Al36AsN35 (space group Pm)
functional: ML-r²SCAN
bulk elastic modulus: 202 GPa

BaAgAsS3 (space group P21/c)
functional: ML-r2SCAN+rVV10
bulk elastic modulus: 36.1 GPa

Ba4Bi2SbN2 (space group C2/m)
functional: ML-r2SCAN+rVV10
bulk elastic modulus: 28.7 GPa

HfI3 (space group C2/m)
functional: ML-r2SCAN+rVV10
bulk elastic modulus: 16.9 GPa

Ti4RuGe (space group Pm)
functional: ML-r²SCAN
bulk elastic modulus: 148 GPa

AgTiSnS4 (space group Imma)
functional: ML-r²SCAN
bulk elastic modulus: 74 GPa

C8H16Au2N8Pt (space group P-1)
functional: ML-r2SCAN+rVV10
bulk elastic modulus: 16.0 GPa

BiAuO2 (space group Pnma)
functional: ML-r²SCAN
bulk elastic modulus: 47.7 GPa